Calculated results with some random noise added

We ran approximate HSE06 on a nearest-neighbor pair of S replacing an O atom and Hf substituting for Ga in beta-Ga2O3 (C2/m) (remark: Hf_Ga–S_O(+5) may not be converged; the host may rearrange around Hf_Ga–S_O(+5); S_O(+4) may not be converged; the host may rearrange around S_O(+4)) and found that its binding energy at E_F = the host's own trapped hole's level is -1.55 eV.